Learned estimates of DFT results for possibly hypothetical materials (not first-principles results).

Compound	Space group	System	Theory	Surface energy γ [J m-2]
RaPb₂TeSe₂(12-32) slab	P-3m1, no. 164	-	ML-r2SCAN+rVV10	0.42
cobalt orthogermanate (Co₂GeO₄)	Pbam, no. 55	(011) surface	ML-r2SCAN+U	1.17
scandium iron iodide Sc₂Fe₂I	P6₃/mmc, no. 194	(0001) surface	ML-r²SCAN	0.31
Pa3Al3GaPt2Rh	Cm	(11-1) surface	ML-r²SCAN	1.67
CuBi2TaS4	Pma2	(001) surface	ML-r2SCAN+rVV10	0.37
Li-La-Pd-Be compound LiLaPd₆Be	P4/nmm, no. 129	(201) surface	ML-r²SCAN	1.35
rubidium bismuth fluoride Rb₂BiF₆	P2₁/c, no. 14	(100) surface	ML-r²SCAN	0.14
holmium rhodium antimonide HoRh₂Sb₂	I4/mmm, no. 139	(101) surface	ML-r²SCAN	0.77
KSrAsO4	P-1	(001) surface	ML-r²SCAN	0.45
Ag-In-Bi compound AgIn₂Bi	R3m, no. 160	(01-12) surface	ML-r2SCAN+rVV10	0.57
La-Ni-Pd compound La₃NiPd	P2₁/m, no. 11	(010) surface	ML-r²SCAN	0.77
calcium hafnium germanide Ca₂Hf₃Ge₄	Pnma, no. 62	(010) surface	ML-r²SCAN	1.10
titanium niobium vanadium nitride Ti₂NbV₃N₄	C2/m, no. 12	(10-1) surface	ML-r²SCAN	1.77
Sc-Mg-Ag compound Sc₄MgAg	P4/mmm, no. 123	(103) surface	ML-r2SCAN+rVV10	1.33
Cr2O5	Cmmm	(010) surface	ML-r2SCAN+U+rVV10	0.19
Cr-Rh-Zn compound CrRh₆Zn₅	Cmmm, no. 65	(001) surface	ML-r²SCAN	2.11
cesium mercury magnesium telluride Cs₂HgMg₂Te₄	Ibam, no. 72	(010) surface	ML-r2SCAN+rVV10	0.25
cesium antimonide Cs₅Sb₄	I-4m2, no. 119	(1110) surface	ML-r2SCAN+rVV10	0.26
La₄AlGe₂IrAu₂(114) slab	Imm2, no. 44	-	ML-r²SCAN	0.95
CaHfBi2	R-3m	(10-17) surface	ML-r²SCAN	0.60
BaSrAg₂S₂F₂(100) slab	P4mm, no. 99	-	ML-r²SCAN	0.67
ZrOs2SiC	Cmcm	(001) surface	ML-r2SCAN+rVV10	2.76
Y3SnC	Pm-3m	(100) surface	ML-r²SCAN	1.05
Y-Sc-Ga compound YScGa	I4/mmm, no. 139	(001) surface	ML-GGA-PBEsol	0.89